Machine-learning estimates for possibly hypothetical materials.

compound	space group	theory	sound velocity vT (shear mode) [km s⁻¹]
Zr4VC4	I4/m	ML-r2SCAN meta-GGA	4.59
PPdRbS4	#136	ML-r2SCAN+rVV10	1.49
Ba3MgZn	#63	ML-r2SCAN meta-GGA	1.58
Ag4Al3BaCu9Ga9Pd3	#115	ML-r2SCAN meta-GGA	2.24
La2MgNi4Si3	#2	ML-r2SCAN meta-GGA	2.55
B2C2CaF10	#5	ML-r2SCAN+rVV10	1.73
Cu3F12HfRb2	#166	ML-r2SCAN meta-GGA	2.08
Sc6Cu5Zn	Cmmm	ML-r2SCAN meta-GGA	2.92
Co6FeGa6Rh2Sc2Zn	#115	ML-r2SCAN meta-GGA	2.91
LaFe4Al2	Cmcm	ML-r2SCAN meta-GGA	2.76
Ag2Co7Ga3Ge3NiYb3	#166	ML-r2SCAN meta-GGA	2.32
Ca2Sn2GePd2Ru	Fmm2	ML-r2SCAN meta-GGA	2.21
As5InLa2Ni4Zr	#11	ML-r2SCAN meta-GGA	2.50
Cl2HfI4Tl2	#12	ML-r2SCAN+rVV10	1.114
Al2BaCu2	#139	ML-r2SCAN meta-GGA	2.19
AuCa5P	#11	ML-r2SCAN+rVV10	2.07
Ba5Cr8O21Zn4	#1	ML-r2SCAN meta-GGA	3.06
S8TaTi3	#166	ML-r2SCAN+rVV10	2.43
CoCr2Nb15Ru12	#3	ML-r2SCAN meta-GGA	2.96
SSi2Te	#26	ML-r2SCAN meta-GGA	2.50
FeMoP2Sc	#119	ML-r2SCAN meta-GGA	3.64
Ir5TaTi4	#123	ML-r2SCAN meta-GGA	2.58
GdKNaNbO5	#129	ML-r2SCAN meta-GGA	2.87
Al20CaY2Zr	#161	ML-r2SCAN meta-GGA	3.78